tetragonal Na2Sm2CdS5 (P4/m, #83), evaluated at temperature T = 300 K | ML-r²SCAN+rVV10 | frequency below which heat is carried (90%): 133 cm-1
monoclinic Cs2NiSiTe4 (C2/c, #15) | ML-r²SCAN+rVV10 shifted to the HSE06 gap | direct absorption at 589 nm: 3 per μm
orthorhombic TbCrSe3 (Pnma, #62) | ML-r²SCAN (remark: 4f moments left out) | magnetisation: 0.00 T
cubic BaGe4O9 (Fm-3m, #225) | ML-r²SCAN + spin-orbit coupling | conduction spin splitting coefficient α: 0.000 eV Å
Cu (111)/MoO3 (100) interface | ML-r²SCAN+rVV10 | interface dipole: -1.7 eV
Mg3Ir4In (P4/mmm) | ML-r²SCAN | resistivity times mean free path along worst axis: 10 ×10⁻¹⁶ Ω m²
orthorhombic K3LuAs2 (Ibam, #72) | ML-r²SCAN+rVV10 | predicted gap slope with log volume: -2.0 eV
triclinic C16H14I4O4 (P-1, #2) | ML-r²SCAN+rVV10 | distance to the next valence band: 0.25 eV